Rough figures, taken from calculations and perturbed at random.

For Ge<sub>4</sub>As<sub>2</sub>Te<sub>7</sub>(0001) on a PbTe(111) substrate, the approximate r2SCAN+rVV10 with HSE06 band edges VBM of Ge<sub>4</sub>As<sub>2</sub>Te<sub>7</sub> relative to PbTe is about -0.2 eV.
Entry for RbLuSe<sub>2</sub>(10-11) on a MgSiN<sub>2</sub>(100) substrate: approximate r2SCAN+rVV10 with HSE06 band edges VBM of RbLuSe<sub>2</sub> relative to MgSiN<sub>2</sub> = about 1.3 eV.
Property: VBM of ZrCoBi relative to TiPtSn; system: F-43m ZrCoBi(110) on F-43m TiPtSn(110); approximate r2SCAN+rVV10 with HSE06 band edges value: -0.2 eV.
Our approximate r2SCAN+rVV10 with HSE06 band edges estimate of the VBM of ZrS<sub>3</sub> relative to InAs for ZrS<sub>3</sub>(001) on an InAs(110) substrate is -1.63 eV.
When cubic ZnS(110) on a KAuO<sub>2</sub>(011) substrate is treated with approximate r2SCAN+rVV10 with HSE06 band edges, the VBM of ZnS relative to KAuO<sub>2</sub> is 0.32 eV.
For Cu<sub>2</sub>SiSe<sub>3</sub>(010) on a HfSe<sub>2</sub>(0001) substrate, the VBM of Cu<sub>2</sub>SiSe<sub>3</sub> relative to HfSe<sub>2</sub> at the approximate r2SCAN+rVV10 with HSE06 band edges level of theory is about 0.4 eV.
The approximate r2SCAN+rVV10 with HSE06 band edges functional places the VBM of ErAuSn relative to InGaAs<sub>2</sub> for F-43m ErAuSn(110) on P-4m2 InGaAs2(112) [zincblende (110)] (remark: 4f levels left out) at 0.41 eV.
